Surrogate-model predictions

Compound  Symmetry  Case  Functional  Result
m-ZrO2  -  Hf_Zr-Ni_i pair  surrogate HSE06  reaction energy gain for Hf_Zr(0) + Ni_i(0) → Hf_Zr–Ni_i(0) 0.06 eV
bixbyite In2O3  Ia-3  one Ge atom in place of a host In atom paired with the Ag_In substitutional defect at nearest-neighbour distance  ML-estimated HSE06  complex binding energy, Ag_In(-1) + Ge_In(+1) → Ag_In–Ge_In(0) 0.68 eV
corundum (Al2O3)  -  interstitial Cu next to interstitial N  surrogate HSE06  binding energy for E_F pinned at mid-gap 1.1 eV
Si  -  copper in an interstitial position next to vanadium in an interstitial position  ML-HSE06  binding energy of the complex for neutral defects (positive if bound) 0.93 eV
monoclinic HfO2  P21/c  aluminum at a hafnium site next to a B_Hf substitution  ML-HSE06  binding energy evaluated at the conduction band's bottom -0.07 eV
monoclinic Ga2O3  -  complex of one Li atom in place of a host Ga atom and Cl substituting for O at nearest-neighbour separation  estimated HSE06  binding energy (positive if they attract) (Fermi level at mid-gap) 1.67 eV
crystalline InGaZnO4, with Ga and Zn ordered in rows  -  single Sr atom replacing In adjacent to the F interstitial  ML-estimated HSE06  binding energy of the complex formed via Sr_In(-1) + F_i(-1) → Sr_In–F_i(-2) 0.21 eV
wurtzite AlN  P63mc  complex of Ag on the Al sublattice and the V_Al defect at nearest-neighbour separation  ML-predicted HSE06  binding energy of the pair in charge state -5 -2.01 eV
rutile TiO2  -  nearest-neighbor pair of Si at a Ti site and B in place of one Ti atom  surrogate HSE06  pair binding energy at total charge +1 0.46 eV
4H-SiC  -  single As atom replacing Si directly beside Na at an interstitial site  estimated HSE06  binding energy of the 0 complex 0.35 eV
HfSiO4  I41/amd  Fe at a site normally held by Hf next to Be at a site normally held by Hf  estimated HSE06  charge-conserving binding energy for Be_Hf(0) + Fe_Hf(0) → Be_Hf–Fe_Hf(0) 0.71 eV
wurtzite GaN  P63mc  nearest-neighbour configuration of Sb occupying one Ga site and Cd occupying one Ga site  ML-estimated HSE06  binding energy of the +1 complex 0.92 eV
Hf0.5Zr0.5O2 in hafnia's polar orthorhombic form, with Hf and Zr in alternate (001) planes  -  Li on Zr's site next to Ta on Hf's site  ML-estimated HSE06  binding energy for Li_Zr(+1) + Ta_Hf(+1) → Li_Zr–Ta_Hf(+2) 0.17 eV
zinc-blende GaAs  -  single Cl interstitial with Ta substituting for Ga as its nearest neighbour  ML-predicted HSE06  complex binding energy with E_F at mid-gap 0.9 eV
cubic diamond (C)  -  Al on C's site next to Sb on C's site  surrogate HSE06  stabilization energy of the pair in Al_C(-1) + Sb_C(+1) → Al_C–Sb_C(0) -0.34 eV
β-Si3N4  -  interstitial Cr in the first coordination shell of one Cr atom in an interstitial position  surrogate HSE06  energy gain upon Cr_i(+1) + Cr_i(+1) → Cr_i–Cr_i(+2) 0.36 eV